{"compound": "orthorhombic ordered ZnS0.25Se0.75", "space_group": "Pmm2", "system": "Pa(i) defect", "method": "ML-HSE06", "remark": "further charges may be stable", "(+/0) level relative to the valence band maximum [eV]": 2.13}
{"compound": "monoclinic ordered LiAlSe0.5S1.5", "space_group": "C2", "system": "Va(Li) defect", "method": "ML-r2SCAN with HSE06 band edges", "remark": "further charges may be stable", "acceptor ionization energy (0/-) [eV]": 1.19}
{"compound": "monoclinic bismuth copper iridium oxide Bi2CuIrO6", "space_group": "P2_1/c", "method": "ML-r²SCAN", "estimated energy band gap [eV]": 0.00}
{"compound": "orthorhombic Pd2B (110) contact on cubic K2O (110), lattice match 3", "method": "ML-r2SCAN+rVV10 with HSE06 band edges", "remark": "this method failed a lab check", "Schottky barrier Φn [eV]": 1.62}
{"compound": "melt-quenched amorphous Co0.45Ni0.27B0.2Zr0.08", "method": "ML-r²SCAN", "remark": "a learned potential made the glass", "volumetric mass density [g/cc]": 8.15}
{"compound": "NbN on 6H-SiC(000-1)", "method": "ML-r²SCAN", "interfacial energy γ [J/m^2]": -0.10}
{"compound": "La0.5Y0.5ScO3/KNbO3 heterostructure on a (001) La0.5Y0.5ScO3 substrate", "method": "an ML model of a dielectric-dependent hybrid with spin–orbit coupling", "remark": "this method failed a lab check", "Ev(La0.5Y0.5ScO3) - Ev(KNbO3) [eV]": -0.21}
{"compound": "glassy S0.38La0.37As0.25", "method": "ML-r2SCAN+rVV10", "remark": "a learned potential made the glass", "Young's modulus of elasticity [GPa]": 50.3}
{"compound": "monoclinic Pd3NiTiZr2As4", "space_group": "Pm", "system": "(010)-oriented surface", "method": "ML-r²SCAN", "specific surface energy [J/m^2]": 1.36}
{"compound": "orthorhombic Ti-Nb-Ru compound Ti3NbRu4", "space_group": "Pmmm", "method": "ML-r²SCAN", "plasma energy ħω_p [eV]": 4.43}
{"compound": "glassy hafnium aluminum strontium gallium oxynitride (Al/(Hf+Al+Sr+Ga) = 0.35, Sr/(Hf+Al+Sr+Ga) = 0.23, Ga/(Hf+Al+Sr+Ga) = 0.06, N/(N+O) = 0.22)", "method": "ML-r2SCAN with HSE06's shift", "remark": "a learned potential made the glass; this method failed a lab check", "estimated optical band gap (Tauc) [eV]": 4.13}
{"compound": "monoclinic ordered CuInS1.5Se0.5", "space_group": "C2", "method": "ML-DD-RSH-CAM with spin-orbit coupling", "estimated energy band gap [eV]": 1.48}
{"compound": "h-BN monolayer in contact with As (0001)", "method": "ML-r2SCAN+rVV10 with HSE06 band edges", "remark": "this method failed a lab check", "Schottky barrier Φn [eV]": 3.28}
{"compound": "Zn3MnS4", "space_group": "P3m1", "method": "ML-r²SCAN", "me* [m₀]": 2.31}
{"compound": "glassy Y0.5Nb0.28Sn0.13La0.09O1.85", "method": "ML-r2SCAN+rVV10", "remark": "a learned potential made the glass", "energy of formation from the elements [eV/atom]": -3.33}
{"compound": "orthorhombic actinium gallium sulfide AcGaS3", "space_group": "Cmc2_1", "system": "S(Ga) defect", "method": "ML-HSE06", "remark": "further charges may be stable", "acceptor ionization energy (0/-) [eV]": 1.14}
{"compound": "monoclinic KB15N18", "space_group": "Pm", "method": "ML-r2SCAN+rVV10", "bulk modulus B0 [GPa]": 110}
{"compound": "cubic Ta-Ni-Al compound TaNiAl", "space_group": "F-43m", "method": "ML-r²SCAN", "hole effective mass [m₀]": 0.79}
{"compound": "orthorhombic Zn3Te2Se", "space_group": "Imm2", "system": "temperature: 300", "method": "ML-r²SCAN", "r2SCAN-BTE orientationally averaged lattice thermal conductivity at 300 K in the isotopically pure limit [W m-1 K-1]": 12.4}
{"compound": "monoclinic CoYB5O10", "space_group": "P2_1/c", "method": "ML-r2SCAN+U", "hole effective mass [m₀]": 22.9}
{"compound": "hexagonal Cu-Ga compound Cu5Ga3", "space_group": "P6_3/mcm", "system": "neutral Va(Cu) defect, Cu-rich chemical potentials", "method": "ML-r²SCAN", "ΔEf [eV]": 0.13}
{"compound": "rhombohedral KLaO2 (0001)/rhombohedral CuInO2 (11-20)", "method": "ML-r2SCAN+rVV10", "remark": "this method failed a lab check", "work of separation W_sep [J/m^2]": 0.56}
{"compound": "amorphous Ti41Hf30Bi19Si10 oxide", "method": "ML-r2SCAN+rVV10", "remark": "a learned potential made the glass", "volumetric mass density [g/cc]": 6.53}
{"compound": "Ti2Al3", "space_group": "Fdd2", "system": "Al and Ti on each other's sites, charge: 0", "method": "ML-r²SCAN", "site-exchange energy for two neighboring atoms [eV]": 1.67}
{"compound": "orthorhombic HGe2N3", "space_group": "Pbcn", "method": "ML-GW (G0W0 from r2SCAN)", "estimated energy band gap [eV]": 4.66}
{"compound": "2L-CaHCl", "method": "ML-r2SCAN+rVV10", "remark": "this method failed a lab check", "ideal work of separation [J/m^2]": 0.363}
{"compound": "LaSi/AlGaSb2 (001) stack", "method": "ML-r²SCAN", "interfacial energy γ [J/m^2]": -0.36}
{"compound": "Rb2KZnBr5", "space_group": "I4/mcm", "method": "ML-r2SCAN+rVV10", "heat of formation [eV/atom]": -1.70}
{"compound": "cubic Na2O (110) covered by cubic SrO (100)", "method": "ML-r2SCAN+rVV10 with HSE06 band edges", "Ev(SrO) - Ev(Na2O) [eV]": -0.10}
{"compound": "triclinic Cr2Ge2O7", "space_group": "P-1", "system": "(001)-oriented surface, from the bulk band edges", "method": "ML-r²SCAN", "ionisation energy [eV]": 6.53}
{"compound": "cubic YSe (100) contact on cubic CoAl2O4 (100)", "method": "ML-r2SCAN+rVV10 with HSE06 band edges", "remark": "this method failed a lab check", "Schottky barrier Φn [eV]": 2.43}
{"compound": "orthorhombic Ca-Mg-Ag compound Ca3Mg4Ag4", "space_group": "Immm", "method": "ML-r²SCAN", "bulk modulus B0 [GPa]": 44.1}